Estimated by a model fitted to DFT

Task: estimate the surrogate r2SCAN result for interstitial vanadium diffusion in SiGe (F-43m) (ordered zinc-blende, -1 charge state).
Answer: migration barrier 1.26 eV